Source of all values: a machine-learned model estimating the named method's output, not calculations or measurements. Some random noise has been added.

We report the ML-HSE06 hybrid DFT complex binding energy (positive = bound) for neutral pair from neutral constituents for magnesium on a lattice site complexed with boron on a lattice site (Mg_Si–B_Si) in Si as 0.8 eV.
We report the ML-HSE06 hybrid DFT binding energy of the complex (> 0 is attractive) for neutral defects for the sulfur-strontium pair (S_i–Sr_Al) in wurtzite AlN as 0.9 eV.
System: substitutional Sr neighboring substitutional Y (Sr_{Ge}–Y_{Ge}) in Ge; functional: ML-HSE06 hybrid DFT; pair binding energy for neutral pair from neutral constituents (energy cost of separating the pair): 2.1 eV.
What does ML-HSE06 hybrid DFT give for the neutral-interstitial binding energy of interstitial Zn attached to the dopant-decorated vacancy AsV in diamond cubic Si (Fd-3m)? 5.0 eV.
Question: For gold (111) on O-terminated PtCoO2 (0001) with 2.1e14 atoms/cm² of O trapped beneath the film (remark: not checked against measurements), what is the relaxed separation energy per unit area in ML-r2SCAN meta-GGA? Answer: 0.1 J/m².
Modelling chromium (110) in contact with N-terminated ε-TaN-type tantalum nitride (11-21) across an interface containing an amount of Si equivalent to 0.33 ML (remark: this method has passed no lab check, and failed one on pairs that react) with ML-r²SCAN+rVV10, one finds that the relaxed work of adhesion is about 2.3 J/m².
System: the Ti interstitial located at the silicon (111)/diplatinum silicide boundary (remark: an idealized interface); functional: ML-r2SCAN meta-GGA; interface segregation energy (lowest-energy interface site minus semiconductor bulk site): about -2.32 eV.
Here the relaxed work of separation (impurity left on the energetically preferred surface) for an interface holding N at a dose of 1.2e15 cm^-2 between tungsten (110) and B-terminated scandium diboride (11-21) (remark: this method has passed no lab check, and failed one on pairs that react) is given by ML-r²SCAN+rVV10 as 3.3 J/m².
ML-HSE06 hybrid DFT predicts the total cluster binding energy for a single Be2AsV defect in Ge (germanium) (remark: all defects neutral) to be about 2.7 eV.
Next is interstitial Ru at the junction of a-Ti0.8Zr0.2O2 and germanium (001) (remark: an idealized interface; a learned potential made the glass), where ML-r2SCAN meta-GGA puts the bulk-to-interface transfer energy (dopant energy at the best interface site minus that in the semiconductor) at about 0.2 eV.
If ML-r2SCAN meta-GGA is used for a film of lead (001) on dimolybdenum carbide (101) with a sheet density of 2.4e14 N atoms per cm² at the interface (remark: not checked against measurements), the resulting relaxed separation energy per unit area is 0.79 J/m².
[ML-r2SCAN meta-GGA] The interfacial work of separation for iridium (111) in contact with yttrium tantalate (010) across an interface containing a sheet density of 2.5e14 Ti atoms per cm² (remark: not checked against measurements) is 1.0 J/m².
The ML-HSE06 hybrid DFT result for the neutral-interstitial binding energy of one Fe atom in an interstitial position trapped by a dopant-vacancy complex of composition Sn2V in diamond-cubic Ge (Fd-3m, no. 227) is about 2.8 eV.
